crystal  space group  functional  remark  result
Cu3Ag12Mg  P4/mmm  ML-r2SCAN  -  lowest bare plasma energy over all polarisations 8.04 eV
Ti₂Pt₂Te  C2/c, #15  ML-r2SCAN  probably metallic, and in good metals electrons carry most of the heat  minimum lattice thermal conductivity 0.612 W/(m K)